Properties predicted by machine learning for known or invented materials (not calculations)

| Crystal | Functional | Interfacial dipole energy [eV] |
|---|---|---|
| Pnma SnSe(100) on F-43m GaAs(111)A, fit 3 | ML-r2SCAN+rVV10 | -0.4 |
| cubic TbAs(100) on a tetragonal SnO<sub>2</sub>(101) substrate | ML-r2SCAN+rVV10 | -1.5 |